Predictions of a model fitted to DFT for known or invented materials (not first-principles results)

formula	symmetry	system	theory	result
HfNi15Sn4	P4/mmm	(115) surface	ML-r2SCAN meta-GGA	r²SCAN adsorption energy of C 1.79 eV
Ti3N(001) slab	Cmcm, no. 63	-	an ML model of the study of adsorption in HSE06 (starting from r2SCAN's structures)	DFT-HSE06 adsorption energy of atomic oxygen -3.65 eV
α-MoGe2(102) slab	-	-	ML-RPBE	RPBE adsorption energy of CO -1.23 eV
Sc2Zn3Al(010) slab	Pca2_1, no. 29	-	ML-r2SCAN meta-GGA	r²SCAN adsorption energy of N -2.42 eV
Ti2WLi(110) slab	Fm-3m, no. 225	-	an ML model of the study of adsorption in HSE06 (starting from r2SCAN's structures)	DFT-HSE06 adsorption energy of atomic hydrogen -1.22 eV
ordered ZrSb0.5P0.5(0001) slab	P6_3/mmc, no. 194	-	an ML model of the study of adsorption in HSE06 (starting from r2SCAN's structures)	DFT-HSE06 adsorption energy of atomic hydrogen -1.29 eV
Nb2RuIr3(131) slab	Cmmm, no. 65	-	an ML model of the study of adsorption in HSE06 (starting from r2SCAN's structures)	adsorption energy E_ads of COOH calculated with the HSE06 hybrid functional -1.93 eV
CaHfSn2(010) slab	Cmcm, no. 63	-	an ML model of the study of adsorption in HSE06 (starting from r2SCAN's structures)	adsorption energy E_ads of CO calculated with the HSE06 hybrid functional -0.64 eV
Li6Ta4Mn5H30	I-4	(112) surface	ML-RPBE	H adsorption energy (RPBE) -0.42 eV
NaBiTe2(110) slab	I4_1/amd, no. 141	-	an ML model of the study of adsorption in HSE06 (starting from r2SCAN+rVV10's structures)	DFT-HSE06 adsorption energy of atomic hydrogen 0.94 eV
Pd3Sn	P63/mmc	(0001) surface	ML-RPBE	RPBE adsorption energy of HCOO -0.38 eV
Hf6O2N(011) slab	Pnnm, no. 58	-	ML-RPBE	H adsorption energy (RPBE) -0.94 eV
WNb4C4	C2/m	(31-2) surface	an ML model of the study of adsorption in HSE06 (starting from r2SCAN's structures)	DFT-HSE06 adsorption energy of atomic hydrogen -0.75 eV
Ca3BiTe4(103) slab	I4/mmm, no. 139	-	ML-r2SCAN meta-GGA	r²SCAN adsorption energy of OH -0.95 eV
W2CrGe6(011) slab	C222, no. 21	-	ML-RPBE	H adsorption energy (RPBE) -0.09 eV
NbFeAs(210) slab	Pnma, no. 62	-	ML-RPBE	H adsorption energy (RPBE) -0.67 eV